Learned estimates of DFT results for known or invented materials.

ML-DD-r2SCANH with spin-orbit coupling run on C8H7CuO2S in Pc finished: estimated Eg = 3.66 eV
ML-HSEsol run on Ba5O2(AsO4)2 in P21 finished: estimated Eg = 3.92 eV
ML-PBE0 run on Ba5(ScO3)3Cl in C2221 finished: estimated Eg = 5.64 eV
ML-DD-r2SCANH with spin-orbit coupling run on NaK2BP2 in C2/c finished: estimated Eg = 3.35 eV